Throughout this document, values are a machine-learned model's estimates of what the named functional would produce, not calculations or measurements. Some random noise has been added.

The ML-r²SCAN number for the work of adhesion (energy per area to part the interface into relaxed surfaces, leaving the impurity where the energy is lower) of RuO2(110) (rutile type) covered first with 11.9 O atoms per square nanometre and then with Ag(111) (remark: not checked against measurements) is about 1.1 J/m².
We consider a nearest-neighbor Mn_i–Zn_Ge pair in diamond-cubic germanium, for which the ML-HSE06 E_bind (neutral pair from neutral constituents, isolated defects minus complex) is 1.6 eV.
ML-r²SCAN energy of segregation (dopant at the optimal interface site minus dopant in the semiconductor) for a substitutional Ga atom at an interface site in the Ca (fcc)/Si(110) stack (remark: an idealized interface): -0.67 eV.
The ML-HSE06 prediction for the neutral-pair binding energy (positive when the pair is more stable than its separate neutral parts) of the first-neighbour pair formed by a single Hf atom replacing W and an adsorbed Zn atom in 1L-WS2 is 2.0 eV.
Our ML-r2SCAN+rVV10 estimate of the work of separation for Pb(111) deposited over O impurities at 1.0e15 cm⁻² on B-terminated ZrB2(0001) (aluminium diboride type) (remark: this method has passed no lab check, and failed one on pairs that react) is 0.5 J/m².
If ML-HSE06 is used for carbon substituting for aluminum complexed with a native aluminum interstitial (C_Al–Al_i) in corundum (aluminum oxide), the resulting Eb for neutral defects (energy cost of separating the pair) is 4.5 eV.
When Y on Zr's site next to interstitial Mo in monoclinic ZrO2 (P21/c) is treated with ML-HSE06, the E$_{bind}$ (> 0 is attractive) for neutral pair from neutral constituents is 4.9 eV.
We consider a film of Mo(110) on TaN-terminated Ta2N(11-21) (ε-Fe2N type) with 9.8e14 H atoms per square centimetre at the interface (remark: not checked against measurements), for which the ML-r²SCAN relaxed separation work (lower of the values for leaving the impurity on the film or on the substrate) is about 2.99 J/m².
